Machine-learning estimates for known or invented materials (not calculations):

ML-r2SCAN meta-GGA predicts that Al4V2O11 in #8 has an elastic stiffness C44 of 70.2 GPa.